Machine-learning estimates, not calculations

copper cadmium tin sulfide (103) covered by SrTl(110) by ML-r²SCAN+rVV10 (remark: this method failed a lab check: work of separation) -> separation work 1.5 J m⁻²
potassium antimonide (10-10) covered by zirconium dichloride (0001) by ML-r²SCAN+rVV10 -> separation work 0.2 J m⁻²